Within ML-r²SCAN, a-Fe-P-Nb-Si (28 at.% P, 9 at.% Nb and 6 at.% Si, balance Fe) (remark: a learned potential made the glass) is found to have an avg. bond length of 2.566 Å.
Within ML-r2SCAN+rVV10, glassy germanium zinc gallium tungsten oxide (Zn/(Ge+Zn+Ga+W) = 0.22, Ga/(Ge+Zn+Ga+W) = 0.18, W/(Ge+Zn+Ga+W) = 0.15) (remark: a learned potential made the glass) is found to have an avg. bond length of 1.848 Å.
Within ML-r2SCAN+rVV10, glassy silicon lithium bismuth oxide (Li/(Si+Li+Bi) = 0.31, Bi/(Si+Li+Bi) = 0.16) (remark: a learned potential made the glass) is found to have an avg. bond length of 1.863 Å.
glassy Te-S-Ga (20 at.% S and 15 at.% Ga, balance Te) was studied in ML-r2SCAN+rVV10 (remark: a learned potential made the glass), where its avg. bond length equals 2.619 Å.
Within ML-r2SCAN+rVV10, glassy S-Sb-Te (27 at.% Sb and 9 at.% Te, balance S) (remark: a learned potential made the glass) is found to have an avg. bond length of 2.455 Å.
Within ML-r2SCAN+rVV10, glassy titanium tantalum silicon phosphorus oxide (Ta/(Ti+Ta+Si+P) = 0.22, Si/(Ti+Ta+Si+P) = 0.17, P/(Ti+Ta+Si+P) = 0.06) (remark: a learned potential made the glass) is found to have an avg. bond length of 1.867 Å.
Within ML-r2SCAN+rVV10, amorphous Ge41Ti31Se24Al4 oxide (remark: a learned potential made the glass) is found to have an avg. bond length of 1.816 Å.
amorphous Co74Ga26 oxide was studied in ML-r2SCAN+rVV10 (remark: a learned potential made the glass), where its avg. bond length equals 1.959 Å.